At the ML-r²SCAN level, La3ThV4O12 (Pm) (remark: without LO-TO splitting) shows a highest-frequency Γ mode without LO–TO splitting of 664 cm⁻¹.
According to ML-r²SCANh, Ca23SrSn4O32 (Cmmm) (remark: without LO-TO splitting) has a highest-frequency Γ mode without LO–TO splitting of 584 cm⁻¹.
According to ML-r²SCAN, MnBaO2 (R-3m) (remark: without LO-TO splitting) has a highest-frequency Γ mode without LO–TO splitting of 509 cm⁻¹.
At the ML-r²SCAN+U level, Bi2CaGeO6 (R3) (remark: without LO-TO splitting) shows a highest-frequency Γ mode without LO–TO splitting of 657 cm⁻¹.
According to ML-r²SCAN+rVV10, Ba8Se7S (I4122) (remark: without LO-TO splitting) has a highest-frequency Γ mode without LO–TO splitting of 170 cm⁻¹.
At the ML-PBEsol+U level, Mg6GaO8 (Fm-3m) (remark: without LO-TO splitting) shows a highest-frequency Γ mode without LO–TO splitting of 576 cm⁻¹.
According to ML-r²SCAN+U, Ba2GaRuO6 (C2/c) (remark: without LO-TO splitting) has a highest-frequency Γ mode without LO–TO splitting of 755 cm⁻¹.
At the ML-r²SCAN+U level, HgCr2(P2O7)2 (P-1) (remark: without LO-TO splitting) shows a highest-frequency Γ mode without LO–TO splitting of 1260 cm⁻¹.
At the ML-r²SCAN level, PrGa5 (P6/mmm) (remark: without LO-TO splitting) shows a highest-frequency Γ mode without LO–TO splitting of 218 cm⁻¹.
According to ML-r²SCAN, CsGdSiS4 (P212121) (remark: without LO-TO splitting) has a highest-frequency Γ mode without LO–TO splitting of 569 cm⁻¹.
At the ML-r²SCAN+rVV10 level, HfP2Se6 (Fdd2) (remark: without LO-TO splitting) shows a highest-frequency Γ mode without LO–TO splitting of 502 cm⁻¹.
At the ML-r²SCAN0 level, Ba3La4O9 (R32) (remark: without LO-TO splitting) shows a highest-frequency Γ mode without LO–TO splitting of 600 cm⁻¹.
According to ML-r²SCAN, MoO3 (molybdenum trioxide) (Cmcm) (remark: without LO-TO splitting) has a highest-frequency Γ mode without LO–TO splitting of 1008 cm⁻¹.
According to ML-HSE06, LaInN2 (Imm2) (remark: without LO-TO splitting) has a highest-frequency Γ mode without LO–TO splitting of 578 cm⁻¹.
At the ML-r²SCANh level, AlIrF6 (R-3) (remark: without LO-TO splitting) shows a highest-frequency Γ mode without LO–TO splitting of 683 cm⁻¹.
According to ML-r²SCAN+U, AgBaF5 (C2/c) (remark: without LO-TO splitting) has a highest-frequency Γ mode without LO–TO splitting of 535 cm⁻¹.
At the ML-r²SCAN level, Ni2CoGe (I4/mmm) (remark: without LO-TO splitting) shows a highest-frequency Γ mode without LO–TO splitting of 265 cm⁻¹.
According to ML-r²SCAN, Mn2Si (Fddd) (remark: without LO-TO splitting) has a highest-frequency Γ mode without LO–TO splitting of 407 cm⁻¹.
At the ML-r²SCAN level, TlHMoO4 (P21/c) (remark: without LO-TO splitting) shows a highest-frequency Γ mode without LO–TO splitting of 2783 cm⁻¹.
According to ML-r²SCAN, Ba2TlCd2F11 (Cmc21) (remark: without LO-TO splitting) has a highest-frequency Γ mode without LO–TO splitting of 469 cm⁻¹.
At the ML-r²SCAN level, CuMg2BS4 (Pmn21) (remark: without LO-TO splitting) shows a highest-frequency Γ mode without LO–TO splitting of 591 cm⁻¹.
At the ML-r²SCAN level, Cs3TlAs4H8O12 (Pna21) (remark: without LO-TO splitting) shows a highest-frequency Γ mode without LO–TO splitting of 3077 cm⁻¹.
According to ML-r²SCAN, CaAc2PtO5 (P4/mbm) (remark: without LO-TO splitting) has a highest-frequency Γ mode without LO–TO splitting of 677 cm⁻¹.
According to ML-r²SCANh, Tm3Mg2Cu3Te7S (Cc) (remark: without LO-TO splitting) has a highest-frequency Γ mode without LO–TO splitting of 318 cm⁻¹.
At the ML-r²SCAN+rVV10 level, C5H6ClN3 (P21/c) (remark: without LO-TO splitting) shows a highest-frequency Γ mode without LO–TO splitting of 3279 cm⁻¹.
According to ML-r²SCAN, GeDyLiSe3 (Pnma) (remark: without LO-TO splitting) has a highest-frequency Γ mode without LO–TO splitting of 332 cm⁻¹.
According to ML-r²SCAN, Cu2MnFeTe2S2 (C2) (remark: without LO-TO splitting) has a highest-frequency Γ mode without LO–TO splitting of 317 cm⁻¹.
According to ML-r²SCAN, MgAu2C (Pnma) (remark: without LO-TO splitting) has a highest-frequency Γ mode without LO–TO splitting of 1032 cm⁻¹.
At the ML-r²SCAN level, BaLaOF3 (P4/nmm) (remark: without LO-TO splitting) shows a highest-frequency Γ mode without LO–TO splitting of 458 cm⁻¹.
According to ML-r²SCAN+U, VPIrSO8 (P2/c) (remark: without LO-TO splitting) has a highest-frequency Γ mode without LO–TO splitting of 1232 cm⁻¹.
According to ML-r²SCANh, GeNb2O5 (R3m) (remark: without LO-TO splitting) has a highest-frequency Γ mode without LO–TO splitting of 795 cm⁻¹.
According to ML-r²SCAN, NbInNi2Se4S (P3m1) (remark: without LO-TO splitting) has a highest-frequency Γ mode without LO–TO splitting of 377 cm⁻¹.